ML-r²SCAN predicts that the (112) surface plane of RhAg$_{3}$Zn$_{4}$ intermetallic (space group No. 123) has a work function of 4.56 eV.

ML-r2SCAN+rVV10 gives Fm-3m Al(111) on I-4 Cu2ZnSnS4(001) (remark: this method failed a lab check) a work of separation of 1.38 J/m^2.

ML-RPBE predicts that the (0001) surface plane of zirconium thallium carbide (Zr$_{4}$Tl$_{4}$C$_{3}$) (space group No. 166) has a RPBE adsorption energy of O of 1.32 eV.

ML-r2SCAN+rVV10 predicts that ML TiS$_{3}$ contacted by Y(10$\bar{1}$0) has an unrelaxed work of adhesion of 6.31 J/m^2.

ML-r2SCAN+rVV10 predicts that the (10-1) surface of Sn10P3W2Se12 (space group P21/c) has an E$_{surf}$ of 0.28 J/m^2.

ML-r²SCAN gives YPd2Al10 (space group Cmcm) an ω$_{p}$ of 3.64 eV.

ML-r2SCAN with HSE06's shift predicts that non-crystalline Si$_{0.66}$Ta$_{0.34}$O$_{2.17}$ (remark: a learned potential made the glass; this method failed a lab check) has an estimated optical band gap E$_{g}$ from the Tauc plot of 5.29 eV.

ML-r2SCAN+rVV10 predicts that non-crystalline Hf$_{0.64}$Al$_{0.2}$Mg$_{0.16}$O$_{1.74}$ (remark: a learned potential made the glass) has a Young's modulus (Y) of 150 GPa.